## CaCo$_4$In$_6$ in #121
ML-r2SCAN results
width of the energy range where the principal components of Re ε differ in sign: 0.000 eV